Machine-learning estimates, not calculations

| formula | space group | system | theory | remark | result |
|---|---|---|---|---|---|
| diamond (C) | - | Na_i–Cr_i complex | ML-DFT-HSE06 | shallow levels aren't counted | ε(0/-) − E_v 5.08 eV |
| cubic Sc2O3 | - | F_O–Cu_Sc complex | surrogate DFT-HSE06 | shallow levels aren't counted | ε(2+/+) − E_v 0.32 eV |
| zinc-blende SiC | - | P_Si–Cl_C complex | estimated DFT-HSE06 | shallow levels aren't counted | ε(3+/2+) − E_v 0.47 eV |
| monoclinic HfO2 | - | Te_O–Sn_Hf complex | ML-predicted DFT-HSE06 | shallow levels aren't counted | ε(2+/0) − E_v 1.89 eV |
| GaAs | - | C_i–Al_Ga complex | ML-DFT-HSE06 | shallow levels aren't counted | ε(0/-) − E_v 1.11 eV |
| sinoite (Si2N2O) | - | Sn_Si–Cd_Si complex | ML-estimated DFT-HSE06 | shallow levels aren't counted | ε(0/-) − E_v 1.33 eV |
| wurtzite AlN | P63mc | Fe on Al's site next to interstitial N | ML-estimated DFT-HSE06 | shallow levels aren't counted | ε(+/0) − E_v 1.72 eV |
| beta-Si3N4 | - | Zr_Si–Mn_Si complex | ML-DFT-HSE06 | shallow levels aren't counted | ε(0/-) − E_v 2.04 eV |
| MgO | - | Na_Mg–Ge_Mg complex | ML-estimated DFT-HSE06 | shallow levels aren't counted | ε(2-/3-) − E_v 6.54 eV |
| α-quartz SiO2 | P3221 | vacancy of Si next to interstitial Na | surrogate DFT-HSE06 | shallow levels aren't counted | ε(+/0) − E_v 2.14 eV |
| tetragonal HfSiO4 | #141 | N_O–Ga_Hf complex | estimated DFT-HSE06 | shallow levels aren't counted | ε(2-/4-) − E_v 7.13 eV |